Surrogate-model predictions

With ML-predicted r2SCAN+rVV10, we obtain for FeB(110) on top of BeTe(100) (remark: this method failed a lab check: work of separation) a work of separation of 1.38 J/m².